Surrogate-model predictions

Within surrogate r2SCAN+rVV10, the interface between Zn(0001) and PdCoO2(01−12) (delafossite type) (remark: this method has passed no lab check, and failed one on pairs that react) is found to have a separation work of 1.41 J/m².
Within surrogate r2SCAN+rVV10, C2/m CuAl(11-2) on Fd-3m LaMg2(110) is found to have an ideal work of separation (W_sep) of 2.61 J/m².
Within surrogate r2SCAN+rVV10, tetragonal In(101) on a rhombohedral InF3(0001) substrate (remark: this method failed a lab check: work of separation) is found to have an ideal work of separation (W_sep) of 0.62 J/m².
tetragonal CoPt(100) on a tetragonal Tb2O2Te(102) substrate was studied in surrogate r2SCAN+rVV10 (remark: this method failed a lab check: work of separation), where its ideal work of separation (W_sep) equals 2.09 J/m².
hexagonal NbAu2(10-10) on a cubic ZrO2(111) substrate was studied in surrogate r2SCAN+rVV10 (remark: this method failed a lab check: work of separation), where its ideal work of separation (W_sep) equals 2.16 J/m².
Within surrogate r2SCAN+rVV10, Pbcn V2C(110) on Fm-3m Ni(100) is found to have an ideal work of separation (W_sep) of 4.86 J/m².
cubic BaNbO3(100) on a cubic Ni(100) substrate was studied in surrogate r2SCAN+rVV10, where its ideal work of separation (W_sep) equals 2.9 J/m².
Within surrogate r2SCAN+rVV10, P63/mmc Co(0001) on Pnma SrZnO2(001) (remark: this method failed a lab check: work of separation) is found to have an ideal work of separation (W_sep) of 1.72 J/m².
cubic Lu2Ti2O7(100) on a HfO2(100) (Pca2_1) substrate was studied in surrogate r2SCAN+rVV10, where its ideal work of separation (W_sep) equals 2.35 J/m².
TaN(11-20) (P-6m2) on a cubic Rb2Te(111) substrate was studied in surrogate r2SCAN+rVV10 (remark: this method failed a lab check: work of separation), where its ideal work of separation (W_sep) equals 1.12 J/m².
Within surrogate r2SCAN+rVV10, Im-3m Li(110) on Pm-3m YbIn(111) is found to have an ideal work of separation (W_sep) of 1.66 J/m².
Fm-3m TiN(100) on Im-3m Cs(100) was studied in surrogate r2SCAN+rVV10, where its ideal work of separation (W_sep) equals 0.35 J/m².
cubic Nb3Ge(111) on a cubic Nb3Sn(111) substrate was studied in surrogate r2SCAN+rVV10, where its ideal work of separation (W_sep) equals 4.56 J/m².
Within surrogate r2SCAN+rVV10, cubic DyH2(110) on a cubic KCl(110) substrate (remark: this method failed a lab check: work of separation) is found to have an ideal work of separation (W_sep) of 0.39 J/m².
cubic La2O3(110) on a cubic RbAu(110) substrate was studied in surrogate r2SCAN+rVV10, where its ideal work of separation (W_sep) equals 0.91 J/m².
orthorhombic Sr3SiO(010) on a cubic RbBr(100) substrate was studied in surrogate r2SCAN+rVV10, where its ideal work of separation (W_sep) equals 0.42 J/m².
Within surrogate r2SCAN+rVV10, orthorhombic Ti6Ge5(010) on a hexagonal YCu5(10-10) substrate is found to have an ideal work of separation (W_sep) of 2.72 J/m².
cubic TiTc(100) on a cubic InAs(100) substrate was studied in surrogate r2SCAN+rVV10 (remark: this method failed a lab check: work of separation), where its ideal work of separation (W_sep) equals 3.62 J/m².
cubic SrHg(100) on a cubic K2O(111) substrate was studied in surrogate r2SCAN+rVV10 (remark: this method failed a lab check: work of separation), where its ideal work of separation (W_sep) equals 0.51 J/m².
Within surrogate r2SCAN+rVV10, orthorhombic Ni3B(010) on a tetragonal Mo2N(100) substrate is found to have an ideal work of separation (W_sep) of 4.11 J/m².
orthorhombic CuTe(001) on a hexagonal RhTe(10-11) substrate was studied in surrogate r2SCAN+rVV10, where its ideal work of separation (W_sep) equals 0.9 J/m².
hexagonal LaBr3(10-10) on a tetragonal NaMgAs(101) substrate was studied in surrogate r2SCAN+rVV10, where its ideal work of separation (W_sep) equals 0.43 J/m².
tetragonal IrO2(100) on a monoclinic ZrSe3(001) substrate was studied in surrogate r2SCAN+rVV10 (remark: this method failed a lab check: work of separation), where its ideal work of separation (W_sep) equals 0.59 J/m².
P-62m Pt2Ge(10-11) on Im-3m Li(100) was studied in surrogate r2SCAN+rVV10, where its ideal work of separation (W_sep) equals 2.7 J/m².